ML estimates for possibly hypothetical materials:

Crystal, Theory, Remark, Interfacial cleavage energy [J/m^2]
Nb(110) bonded to B-terminated aluminium diboride-type ScB2(0001), ML-r2SCAN+rVV10, this method failed a lab check, 6.56
Ru(0001) on C-ended W2C(110) (ζ-Fe2N structure), ML-r2SCAN+rVV10, this method failed a lab check, 4.17
Ir(001) bonded to rhombohedral trifluoride-type AlF3(11−20), ML-r2SCAN+rVV10, this method failed a lab check, 0.33
Ni(111) on NaF(001) (rock salt structure), ML-r2SCAN+rVV10, this method failed a lab check, 0.42
Pt(111) bonded to wolframite-type InTaO4(010), ML-r2SCAN+rVV10, this method failed a lab check, 1.34
CuPd(110) bonded to Mg-terminated cubic perovskite-type KMgF3(001), ML-r2SCAN+rVV10, this method failed a lab check, 0.60
Li(110) on PtSi(011) (MnP structure), ML-r2SCAN+rVV10, this method failed a lab check, 2.41
Cr(110) bonded to tugarinovite-type MoO2(−101), ML-r2SCAN+rVV10, this method failed a lab check, 3.04
Au(001) bonded to molybdenum disilicide-type WSi2(101), ML-r2SCAN+rVV10, this method failed a lab check, 2.84
RuAl(110) on NbN(001) (rock salt structure), ML-r2SCAN+rVV10, this method failed a lab check, 2.94
Os(0001) bonded to TiO2(001) (brookite type), ML-r2SCAN+rVV10, this method failed a lab check, 1.46
Tl(0001) bonded to A-type sesquioxide-type La2O3(0001), ML-r2SCAN+rVV10, this method failed a lab check, 0.48
Rh(111) bonded to SnO2-terminated cubic perovskite-type BaSnO3(001), ML-r2SCAN+rVV10, this method failed a lab check, 2.01
Al(001) on Ti-ended Ti5Si3(10−11) (Mn5Si3 structure), ML-r2SCAN+rVV10, this method failed a lab check, 2.99
Rh(111) bonded to Zr-terminated orthorhombic perovskite-type CaZrO3(010), ML-r2SCAN+rVV10, this method failed a lab check, 1.70
Ir(111) bonded to cubic perovskite-type KMgF3(110), ML-r2SCAN+rVV10, this method failed a lab check, 0.56
CoAl(110) bonded to wolframite-type InTaO4(−111), ML-r2SCAN+rVV10, this method failed a lab check, 1.60
Mo(110) on WSi2(110) (molybdenum disilicide structure), ML-r2SCAN+rVV10, this method failed a lab check, 5.01
Rh(111) bonded to TaN(10−11) (ε-TaN type), ML-r2SCAN+rVV10, this method failed a lab check, 4.01
TiN(001) on Li2SiO3(100) (lithium metasilicate structure), ML-r2SCAN+rVV10, this method failed a lab check, 0.63
Ag(001) bonded to Mo-terminated A15-type Mo3Si(001), ML-r2SCAN+rVV10, this method failed a lab check, 2.50
Pd(111) on Sc2O3(110) (bixbyite structure), ML-r2SCAN+rVV10, this method failed a lab check, 1.36
Ni(111) bonded to Ta-terminated CuAl2-type Ta2B(001), ML-r2SCAN+rVV10, this method failed a lab check, 5.38
Cu(001) bonded to Ca-terminated orthorhombic perovskite-type CaTiO3(010), ML-r2SCAN+rVV10, this method failed a lab check, 0.98
NiAl(110) on NiGe(011) (MnP structure), ML-r2SCAN+rVV10, this method failed a lab check, 2.36
Mo(110) bonded to ruthenium diboride-type RuB2(110), ML-r2SCAN+rVV10, this method failed a lab check, 4.99
Ru(0001) bonded to TiAl-terminated antiperovskite-type Ti3AlC(001), ML-r2SCAN+rVV10, this method failed a lab check, 4.39
Sn(100) bonded to fluorite-type CeO2(110), ML-r2SCAN+rVV10, this method failed a lab check, 1.14
Ru(0001) bonded to TiO2(100) (rutile type), ML-r2SCAN+rVV10, this method failed a lab check, 1.31
Hf(0001) on LiF(001) (rock salt structure), ML-r2SCAN+rVV10, this method failed a lab check, 0.41
Bi(0001) on Ta-ended Ta2AlC(0001) (211 MAX structure), ML-r2SCAN+rVV10, this method failed a lab check, 1.87
Mg(0001) bonded to Al-terminated 211 MAX-type Ti2AlN(0001), ML-r2SCAN+rVV10, this method failed a lab check, 1.71